crystal  functional  remark  separation work [J/m2]
Ru2B3(10-11)/hexagonal MoTe2(0001) interface  ML-r2SCAN+rVV10  this method failed a lab check  1.06
P3121 GeO2(10-11) on P63/mmc MoTe2(0001)  ML-r2SCAN+rVV10  this method failed a lab check  0.40
SnSe2(0001)/Bi2GeTe4(0001) interface  ML-r2SCAN+rVV10  this method failed a lab check  0.25
P63/mmc Ti(10-11) on P-6m2 LiPd(10-10), fit 2  ML-r2SCAN+rVV10  this method failed a lab check  4.17
P-4m2 HgCdTe2(100) [zincblende (110)] on Pmn21 Cu2MgSiSe4(110)  ML-r2SCAN+rVV10  this method failed a lab check  0.28
Fm-3m Ar(110) on Pnma Ca2Si(011), fit 2  ML-r2SCAN+rVV10  this method failed a lab check  0.13
SrWO4(001)/MgAs4(100) interface  ML-r2SCAN+rVV10  this method failed a lab check  0.46
GaS(0001)/Cu2ZnSiTe4(001) interface  ML-r2SCAN+rVV10  this method failed a lab check  0.29